{"compound": "C9H19Cl2N3O5Pt", "space_group": "P-1, no. 2", "method": "ML-r²SCAN+rVV10", "Debye temp. [K]": 263}